A fitted model's guesses for known or invented materials (not calculations).

BiPO₃ (space group P2₁/c), neutral bismuth vacancy defect (Vac_{Bi}), Bi-rich by ML-r2SCAN+rVV10 → defect formation energy 1.88 eV
BiAg₂SrF₈ (space group P1̄), neutral strontium vacancy defect (Vac_{Sr}), Sr-rich by ML-r2SCAN meta-GGA → defect formation energy 10.13 eV